Estimates from a network trained on simulations for known or invented materials.

At the ML-r2SCAN+rVV10 with HSE06 band edges level, monolayer PtS2 in contact with Rh(111) (remark: this method failed a lab check) shows an n-type Schottky barrier of 1.3 eV.